Calculated results with some random noise added

* monoclinic HfO2 in P21/c, S on O's site next to a vacancy of Hf: approximate DFT-HSE06 (remark: S_O–v_Hf can rearrange into a lower defect; v_Hf(-4) may not be converged) binding energy E_b for S_O^{×} + V_Hf′′′′ → (S_O–V_Hf)′′′′ (> 0 is attractive) 2.44 eV
* 4H-SiC in P63mc, Ge on Si's site next to Sc on Si's site: approximate DFT-HSE06 binding energy E_b for neutral pair from neutral constituents (> 0 is attractive) -0.37 eV